Surrogate-model predictions

Task: estimate the ML-estimated r²SCAN+rVV10 result for R-3m Y2C(0001) on P63/mcm Ta5N6(0001).
Answer: W_sep 1.95 J m⁻²

Q: What does ML-estimated r²SCAN+rVV10 give for cubic barium stannate (110) with an orthorhombic calcium orthostannate (010) overlayer?
A: The W_sep is 1.87 J m⁻².

Task: estimate the ML-estimated r²SCAN+rVV10 result for Pm-3m TlBr(100) on P-43m Cu3TaSe4(100).
Answer: W_sep 0.54 J m⁻²

Q: What does ML-estimated r²SCAN+rVV10 give for cubic calcium fluoride (110) with a rhombohedral BiAlO3(11-20) overlayer?
A: The W_sep is 1.18 J m⁻².

Task: estimate the ML-estimated r²SCAN+rVV10 result for orthorhombic indium(I) iodide (001) with a tetragonal Nb3B2(110) overlayer (remark: this method failed a lab check: work of separation).
Answer: W_sep 1.94 J m⁻²

Q: What does ML-estimated r²SCAN+rVV10 give for orthorhombic silicon disulfide (010) with a cubic ScPd3(110) overlayer (remark: this method failed a lab check: work of separation)?
A: The W_sep is 1.18 J m⁻².

Q: What does ML-estimated r²SCAN+rVV10 give for cubic magnesium oxide (100) with an orthorhombic chromium monoboride (111) overlayer (remark: this method failed a lab check: work of separation)?
A: The W_sep is 0.74 J m⁻².

Q: What does ML-estimated r²SCAN+rVV10 give for orthorhombic zirconium monosilicide (010) with a cubic PdCu3(100) overlayer?
A: The W_sep is 4.15 J m⁻².

Q: What does ML-estimated r²SCAN+rVV10 give for tin selenide (100) (Pnma) with a trigonal SrMg2Bi2(10-11) overlayer?
A: The W_sep is 0.47 J m⁻².

Q: What does ML-estimated r²SCAN+rVV10 give for P4/mmm MnPt(110) on F-43m InP(111)B (remark: this method failed a lab check: work of separation)?
A: The W_sep is 2.27 J m⁻².

Q: What does ML-estimated r²SCAN+rVV10 give for the gold(111)/sodium oxide (111) interface (remark: this method failed a lab check: a work of adhesion's change between two substrates)?
A: The W_sep is 0.69 J m⁻².

Q: What does ML-estimated r²SCAN+rVV10 give for cubic lanthanum antimonide (100) with a monoclinic titanium monoxide (001) overlayer?
A: The W_sep is 1.48 J m⁻².